Rough figures, taken from calculations and perturbed at random

Within approximate HSE06, a vacancy of O next to a vacancy of Zr in monoclinic ZrO2 (space group P21/c) (remark: the host may rearrange around v_O–v_Zr(+1); the host may rearrange around v_Zr(-1); v_Zr can rearrange into a lower defect) is found to have a complex binding energy, v_O(+2) + v_Zr(-1) → v_O–v_Zr(+1) of 2.04 eV.

Within approximate HSE06, the first-neighbour pair formed by the Mg_Si substitutional defect and the O-on-C substitution in 4H-SiC (space group P63mc) is found to have a fixed-charge binding energy for Mg_Si(-1) + O_C(+2) → Mg_Si–O_C(+1) of 2.54 eV.

Within approximate HSE06, the nearest-neighbour configuration of a vacant Si site and a single Sn atom replacing Si in silicon is found to have an energy lowering upon pairing, Sn_Si(0) + v_Si(0) → Sn_Si–v_Si(0) of 1.04 eV.

La on Hf's site next to Sn on Hf's site in monoclinic HfO2 was studied in approximate HSE06, where its binding energy (positive if they attract) (La_Hf(0) + Sn_Hf(0) → La_Hf–Sn_Hf(0)) equals -0.02 eV.

Within approximate HSE06, a single Mg atom replacing Al and the V_Al defect side by side in θ-Al2O3 (remark: Mg_Al–v_Al(-4) may not be converged; Mg_Al–v_Al can rearrange into a lower defect; v_Al(-3) may not be converged) is found to have a binding energy (positive if they attract) (Fermi level at the conduction band's bottom) of -0.6 eV.

Within approximate HSE06, the 1NN complex of a vacant Si site with an interstitial Li atom in quartz (SiO2) (space group P3221) (remark: v_Si(-3) may not be converged) is found to have a binding energy of the pair in charge state -2 of 4.99 eV.

The F_S-Ti_Mo pair in molybdenite (MoS2) (space group P63/mmc) was studied in approximate HSE06, where its complex binding energy for total charge 0 equals 1.19 eV.

Substitutional Al on the Ga site and the Be-on-Ga substitution side by side in hexagonal GaN was studied in approximate HSE06, where its binding energy (positive if they attract) (Al_Ga(0) + Be_Ga(-1) → Al_Ga–Be_Ga(-1)) equals 0.03 eV.

Within approximate HSE06, the 1NN complex of Zn at a site normally held by Ga with a vacancy on the In sublattice in crystalline InGaZnO4, with Ga and Zn ordered in rows (remark: the host may rearrange around Zn_Ga–v_In(-1); Zn_Ga–v_In can rearrange into a lower defect) is found to have a binding energy evaluated at mid-gap of 0.22 eV.

Within approximate HSE06, O on N's site next to Ti on Al's site in wurtzite AlN is found to have a charge-neutral pair binding energy of 1.53 eV.

The first-neighbour pair formed by the S_P substitutional defect and C on the P sublattice in zinc-blende InP (space group F-43m) was studied in approximate HSE06, where its reaction energy gain for C_P(-1) + S_P(+1) → C_P–S_P(0) equals 0.1 eV.

N on the O site beside a F_O substitution in HfZrO4 (space group Pc) (an ordered alloy) was studied in approximate HSE06, where its binding energy of the neutral pair equals 3.99 eV.